| compound | method | interface energy [J/m²] |
|---|---|---|
| YRh5/ZnTe (001) interface | ML-r2SCAN | -0.36 |
| PtTe2/F-terminated diamond (110) interface | ML-r2SCAN | -3.92 |
| ScGa2/GaAs (110) interface | ML-r2SCAN | 0.50 |
| VRh3/6H-SiC (0001) interface | ML-r2SCAN | 0.52 |
| Cu2Sb/AlAs (001) interface | ML-r2SCAN | 0.78 |
| Hf4CuSi4/O-terminated diamond (110) interface | ML-r2SCAN | -3.11 |
| NbIr/CdTe (001) interface | ML-r2SCAN | 1.12 |
| IrGe on 6H-SiC(000-1) | ML-r2SCAN | 1.23 |
| YRh5/InAlAs2 (110) interface | ML-r2SCAN | -0.70 |
| V3Si/CdSe (0001) interface | ML-r2SCAN | 0.65 |
| Zr3Ir/CdS (000-1) interface | ML-r2SCAN | -1.40 |
| EuSi2 on AlGaN2(0001) | ML-r2SCAN | 0.87 |